compound & functional & ΔG_seg at grain boundaries [eV] \\
\hline
Cu(Mg) alloy at 600 K & ML-r²SCAN & -0.5 \\
W(C) alloy at 800 K & ML-r²SCAN & -2.8 \\
Ru(In) alloy at 600 K & ML-r²SCAN & -0.7 \\
C in Pd at 800 K & ML-r²SCAN & -0.2 \\
O impurity in HCP Co at T = 550 K & ML-r²SCAN & -0.9 \\
Pd(V) alloy at 450 K & ML-r²SCAN & -0.1 \\
Rh(O) alloy at 600 K & ML-r²SCAN & -1.2 \\
Ta in Ni at 500 K & ML-r²SCAN & -0.5 \\
W(Ge) alloy at 650 K & ML-r²SCAN & -1.5 \\
Li in Cu at 750 K & ML-r²SCAN & -0.2 \\
Ag(O) alloy at 900 K & ML-r²SCAN & -0.3 \\
K in Pt at 550 K & ML-r²SCAN & -1.3 \\
Ni(Tc) alloy at 400 K & ML-r²SCAN & -0.2 \\
Rh(Se) alloy at 400 K & ML-r²SCAN & -1.2 \\
Au(Cd) alloy at 550 K & ML-r²SCAN & -0.2 \\
V in Rh at 600 K & ML-r²SCAN & -0.1 \\